# Values estimated by a neural network for materials that may not exist (not first-principles results)

When Sc$_7$InSb$_8$ (P2/m, No. 10) is calculated with ML-r²SCAN+rVV10, the predicted bandgap energy is 0.00 eV.
When a (201)-oriented surface of Co$_5$B$_{12}$N$_{12}$Se$_5$ (Cmmm, No. 65) is calculated with ML-DFT-r2SCAN, the surface energy is 1.04 J/m2.